monoclinic Sc2Nb2VSiN3 [P2_1/c, no. 14]; ML-r2SCAN; vibrational free energy (298 K) 39 meV/atom
monoclinic Tm2ThBi2Te8 [P2_1/c, no. 14]; ML-r²SCAN+rVV10; vibrational free energy (298 K) -71 meV/atom
tetragonal CsScTe4 [P4/nbm, no. 125]; ML-r²SCAN+rVV10; vibrational free energy (298 K) -65 meV/atom
orthorhombic ZnCoGaO4 [Imma, no. 74]; ML-r²SCAN+U; vibrational free energy (298 K) 56 meV/atom
triclinic SrPr2MgO5 [P-1, no. 2]; ML-r²SCAN+U; vibrational free energy (298 K) 18 meV/atom
orthorhombic Ba2Fe2O5 [Cmcm, no. 63]; ML-r2SCAN; vibrational free energy (298 K) 15 meV/atom
trigonal Ba3Nb2InO9 [P-3m1, no. 164]; ML-r²SCAN+U; vibrational free energy (298 K) 15 meV/atom
triclinic Nb2MoTe4 [P-1, no. 2]; ML-r2SCAN; vibrational free energy (298 K) -29 meV/atom
Si9O4N6 [I4/mmm]; ML-r2SCAN; vibrational free energy (298 K) 86 meV/atom
Ba2Mg4Ag2Te3AuO18 [P1]; ML-r²SCAN+U; vibrational free energy (298 K) 33 meV/atom
triclinic AcWO4Cl [P-1, no. 2]; ML-r2SCAN; vibrational free energy (298 K) 15 meV/atom
monoclinic AgTi(PO4)2 [Cm, no. 8]; ML-r2SCAN; vibrational free energy (298 K) 62 meV/atom